ML estimates for possibly hypothetical materials:

[an ML model of a dielectric-dependent hybrid + spin-orbit coupling] junction between PbTiO₃ and KTa₀.₅Nb₀.₅O₃, pseudomorphic on Ba₀.₅Pb₀.₅TiO₃(001) (remark: this method failed a lab check): ΔEv (PbTiO₃ relative to KTa₀.₅Nb₀.₅O₃) = 1.11 eV
[an ML model of a dielectric-dependent hybrid + spin-orbit coupling] junction between BaTiO₃ and Sr₀.₅Pb₀.₅TiO₃, pseudomorphic on KNb₀.₂₅Sb₀.₇₅O₃(001) (remark: this method failed a lab check): ΔEv (BaTiO₃ relative to Sr₀.₅Pb₀.₅TiO₃) = -0.79 eV
[an ML model of a dielectric-dependent hybrid + spin-orbit coupling] junction between KTa₀.₂₅Sb₀.₇₅O₃ and LaGa₀.₂₅Sc₀.₇₅O₃, pseudomorphic on LaScO₃(001) (remark: this method failed a lab check): ΔEv (KTa₀.₂₅Sb₀.₇₅O₃ relative to LaGa₀.₂₅Sc₀.₇₅O₃) = -0.36 eV
[an ML model of a dielectric-dependent hybrid + spin-orbit coupling] PbTiO3/Ba0.5Pb0.5SnO3 on Ba0.5Pb0.5TiO3(001) (remark: this method failed a lab check): ΔEv (PbTiO₃ relative to Ba₀.₅Pb₀.₅SnO₃) = 1.03 eV
[an ML model of a dielectric-dependent hybrid + spin-orbit coupling] junction between LaScO₃ and KTaO₃, pseudomorphic on SrSn₀.₇₅Ti₀.₂₅O₃(001) (remark: this method failed a lab check): ΔEv (LaScO₃ relative to KTaO₃) = 0.03 eV
[an ML model of a dielectric-dependent hybrid + spin-orbit coupling] junction between β-In₀.₂₅Ga₁.₇₅O₃ and β-Al₀.₂₅In₀.₂₅Ga₁.₅O₃, pseudomorphic on β-In₀.₂₅Ga₁.₇₅O₃(001) (remark: this method failed a lab check): ΔEv (β-In₀.₂₅Ga₁.₇₅O₃ relative to β-Al₀.₂₅In₀.₂₅Ga₁.₅O₃) = -0.02 eV
[an ML model of a dielectric-dependent hybrid + spin-orbit coupling] junction between PbZr₀.₇₅Sn₀.₂₅O₃ and KTaO₃, pseudomorphic on PbSn₀.₅Ti₀.₅O₃(001) (remark: this method failed a lab check): ΔEv (PbZr₀.₇₅Sn₀.₂₅O₃ relative to KTaO₃) = 0.86 eV
[an ML model of a dielectric-dependent hybrid + spin-orbit coupling] junction between β-Bi₁.₅Co₀.₅O₃ and β-Al₀.₇₅Ga₁.₂₅O₃, pseudomorphic on β-Ga₂O₃(2̄01) (remark: this method failed a lab check): ΔEv (β-Bi₁.₅Co₀.₅O₃ relative to β-Al₀.₇₅Ga₁.₂₅O₃) = 1.25 eV
[an ML model of a dielectric-dependent hybrid + spin-orbit coupling] junction between β-Al₀.₇₅In₀.₅Ga₀.₇₅O₃ and β-Al₀.₂₅In₀.₂₅Ga₁.₅O₃, pseudomorphic on β-Al₁.₅Ga₀.₅O₃(2̄01) (remark: this method failed a lab check): ΔEv (β-Al₀.₇₅In₀.₅Ga₀.₇₅O₃ relative to β-Al₀.₂₅In₀.₂₅Ga₁.₅O₃) = 0.19 eV
[an ML model of a dielectric-dependent hybrid + spin-orbit coupling] junction between β-Al₁.₅Ga₀.₅O₃ and β-Al₁.₂₅In₀.₂₅Ga₀.₅O₃, pseudomorphic on β-Al₁.₅In₀.₂₅Ga₀.₂₅O₃(010) (remark: this method failed a lab check): ΔEv (β-Al₁.₅Ga₀.₅O₃ relative to β-Al₁.₂₅In₀.₂₅Ga₀.₅O₃) = 0.00 eV
[an ML model of a dielectric-dependent hybrid + spin-orbit coupling] junction between β-Al₀.₇₅In₀.₂₅GaO₃ and β-In₀.₅Ga₁.₅O₃, pseudomorphic on β-Al₁.₂₅Ga₀.₇₅O₃(001) (remark: this method failed a lab check): ΔEv (β-Al₀.₇₅In₀.₂₅GaO₃ relative to β-In₀.₅Ga₁.₅O₃) = -0.19 eV
[an ML model of a dielectric-dependent hybrid + spin-orbit coupling] LaGaO3/NaSbO3 on KNbO3(001) (remark: this method failed a lab check): ΔEv (LaGaO₃ relative to NaSbO₃) = 0.52 eV